Calculated results with some random noise added

formula	system	method	binding energy (positive if they attract) (Hf_Ge(0) + Hf_Ge(0) → Hf_Ge–Hf_Ge(0)) [eV]
α-quartz GeO2	complex of Hf occupying one Ge site and one Hf atom in place of a host Ge atom at nearest-neighbour separation	approximate HSE06	-0.07